Surrogate-model predictions

{"compound": "P42/mnm RuO2(100) on R-3m SrNiF6(11-20)", "method": "estimated r²SCAN+rVV10", "remark": "this method failed a lab check: work of separation", "work of separation [J/m²]": 0.87}
{"compound": "Pm-3m SrMg(100) on Fd-3m TiW(100) [bcc (100)]", "method": "estimated r²SCAN+rVV10", "work of separation [J/m²]": 2.19}